Estimates from a network trained on simulations for materials that may not exist

Calculations on Si/Si0.21875Ge0.65625Sn0.125 on Si(001) with ML-HSE06 + SOC (remark: this method failed a lab check) yield a hole barrier from the first layer into the second of -1.1 eV.